{"compound": "In0.1875Al0.125Ga0.6875As0.375P0.625/In0.6875Ga0.3125As0.4375P0.5625 on a (001) InP substrate", "method": "ML-HSE06 with spin–orbit coupling", "remark": "this method failed a lab check", "conduction band step from In0.1875Al0.125Ga0.6875As0.375P0.625 to In0.6875Ga0.3125As0.4375P0.5625 [eV]": -0.36}
{"compound": "TbHg(100) (Pm-3m)/SrMnO3(100) (Pm-3m) interface", "method": "ML-r2SCAN+rVV10", "remark": "this method failed a lab check", "work per unit area to separate the interface into two free surfaces [J m⁻²]": 5.89}
{"compound": "(011) tellurium(VI) oxide surface", "space_group": "No. 14", "method": "ML-r2SCAN", "specific surface energy [J m⁻²]": 1.09}
{"compound": "Zr3Hf2Mg", "space_group": "No. 123", "method": "ML-r2SCAN", "bare plasma frequency ω_pl [eV]": 3.38}
{"compound": "Hf3MnO8", "space_group": "No. 71", "method": "ML-r2SCAN", "G-modulus [GPa]": 112}
{"compound": "SnPb2USe6", "space_group": "R3", "method": "ML-r2SCAN+rVV10", "effective mass of holes [m₀]": 1.48}
{"compound": "NbO2(100) (I41/a)/InGaO3(0001) (P63/mmc) interface", "method": "ML-r2SCAN+rVV10", "remark": "this method failed a lab check", "work per unit area to separate the interface into two free surfaces [J m⁻²]": 1.56}
{"compound": "Cu2Ti2Hf2BrCl", "space_group": "No. 63", "method": "ML-r2SCAN", "K_0 [GPa]": 65}
{"compound": "NpCsKBr6", "space_group": "No. 163", "method": "ML-r2SCAN+rVV10", "effective mass of holes [m₀]": 25.1}
{"compound": "CoPt(001) (P4/mmm)/SrO2(001) (I4/mmm) interface", "method": "ML-r2SCAN+rVV10 with HSE06 band edges", "remark": "this method failed a lab check", "electron barrier height [eV]": 3.64}
{"compound": "monolayer HfS2 on Mo(110)", "method": "ML-r2SCAN+rVV10", "energy per unit area to separate the interface into unrelaxed slabs [J m⁻²]": 2.07}
{"compound": "Ge34H32SeCl2O8", "space_group": "P21", "method": "ML-r2SCAN+rVV10", "formation energy per atom [eV/atom]": -0.27}
{"compound": "TiCo3S5", "space_group": "No. 164", "method": "ML-r2SCAN+rVV10", "formation energy per atom [eV/atom]": -0.74}
{"compound": "C9H9IO", "space_group": "No. 14", "method": "ML-r2SCAN+rVV10", "average electron effective mass [m₀]": 4.5}
{"compound": "Ti3GeHg4", "space_group": "No. 187", "method": "ML-PBEsol", "G-modulus [GPa]": 31.4}
{"compound": "NiAlGe2", "space_group": "C2/m", "method": "ML-r2SCAN", "room-temperature resistivity [uOhm cm]": 19.1}
{"compound": "TiPuF7", "space_group": "No. 4", "method": "ML-r2SCAN+U", "average electron effective mass [m₀]": 13.6}
{"compound": "I4/mmm TaNi2(110) on I-42d AgGaS2(110)", "method": "ML-r2SCAN+rVV10 with HSE06 band edges", "remark": "this method failed a lab check", "electron barrier height [eV]": 0.57}
{"compound": "Mg-terminated cubic perovskite-structured KMgF3(001)/K(110) interface", "method": "ML-r2SCAN+rVV10", "remark": "this method failed a lab check", "reversible work per unit area to separate the interface into two free surfaces [J m⁻²]": 0.34}
{"compound": "CrSe", "space_group": "Pnnm", "method": "ML-r2SCAN", "optical permittivity ε_opt": 10.7}
{"compound": "In(001) contact to MoS2 monolayer", "method": "ML-r2SCAN+rVV10 with HSE06 band edges", "remark": "this method failed a lab check", "electron barrier height [eV]": 0.34}
{"compound": "C10H20N2O3", "space_group": "No. 1", "system": "N_C + C_N antisite pair, charge: 0", "method": "ML-r2SCAN+rVV10", "antisite pair formation energy (nearby sites) [eV]": 0.10}
{"compound": "amorphous Mg51Si24La14Ti11 oxide", "method": "ML-r2SCAN+rVV10", "remark": "a learned potential made the glass", "formation energy per atom (E_form) [eV/atom]": -3.15}
{"compound": "AlInLa4", "space_group": "No. 12", "method": "ML-r2SCAN", "estimated energy band gap [eV]": 0.00}